TiIr on 3C-SiC(110); ML-r2SCAN with HSE06 band edges (remark: this method failed a lab check); electron Schottky barrier: 0.51 eV
VZn3/H-terminated diamond(110) stack; ML-r2SCAN with HSE06 band edges (remark: this method failed a lab check); electron Schottky barrier: 4.91 eV
CaAg/Ge(110) stack; ML-r2SCAN with HSE06 band edges (remark: this method failed a lab check); electron Schottky barrier: 0.56 eV
Lu5Si3/AlP(110) stack; ML-r2SCAN with HSE06 band edges (remark: this method failed a lab check); electron Schottky barrier: 0.44 eV